compound; theory; remark; result
Si0.64Sr0.17Mg0.11Ta0.08O0.936N0.55 glass; ML-hybrid DFT (HSE06); a learned potential made the glass; estimated bandgap with tail states 3.95 eV
amorphous Sr42Mo33Si25 oxide; ML-hybrid DFT (HSE06); a learned potential made the glass; estimated bandgap with tail states 4.41 eV
amorphous As27Ge27Se38Sb8; ML-hybrid DFT (HSE06); a learned potential made the glass; estimated energy gap excluding band tails 1.73 eV
(SiO2)0.567(TiO2)0.322(Al2O3)0.111 glass; ML-hybrid DFT (HSE06); a learned potential made the glass; estimated bandgap with tail states 4.46 eV